{"formula": "amorphous Fe–Zr–B (80 at.% Fe, 8 at.% Zr and 12 at.% B)", "xc": "ML-r²SCAN", "remark": "a learned potential made the glass", "density [g/cc]": 7.38}